{"formula": "SrAl2Zn2", "sg": "P3", "xc": "ML-r2SCAN meta-GGA", "modulus of rigidity [GPa]": 36.2}
{"formula": "Y2OS2", "sg": "P21/c", "case": "(10-4) surface", "xc": "ML-r2SCAN meta-GGA", "IP [eV]": 5.71}